According to ML-r²SCANh, tetragonal SiTeO<sub>4</sub> [P-42<sub>1</sub>m] has a high-frequency dielectric constant of 3.9.
At the ML-DFT-r2SCAN level, AgTh2C2 [I4/mmm] shows a G of 46 GPa.
At the ML-r²SCAN+rVV10 level, tetragonal La<sub>3</sub>CoBiC<sub>5</sub> [P4<sub>2</sub>/mcm] shows an estimated E<sub>g</sub> of 0.0 eV.
According to ML-DFT-r2SCAN, the (010) surface of U2TiC2 [C2/m] has an electron work function of 2.9 eV.
According to ML-r²SCAN+rVV10, Fm-3m K2Te(110) on Immm Na2PtO2(011) (remark: this method failed a lab check) has a work of interfacial separation of 0.5 J m⁻².
According to ML-r²SCAN with HSE06's shift, amorphous Y71Sr29 oxynitride with 43% N (remark: a learned potential made the glass; this method failed a lab check) has an estimated Tauc band gap of 2.8 eV.
At the ML-r²SCAN+rVV10 level, Ge<sub>49</sub>Se<sub>15</sub>Te<sub>36</sub> glass (remark: a learned potential made the glass) shows a material density of 5.3 g/cm3.
According to ML-DFT-HSE06, Y<sub>Cd</sub> in tetragonal MgCdSn<sub>2</sub>As<sub>4</sub> [I-4] (remark: further charges may be stable) has a transition level ε(+/0) measured from the VBM of 0.8 eV.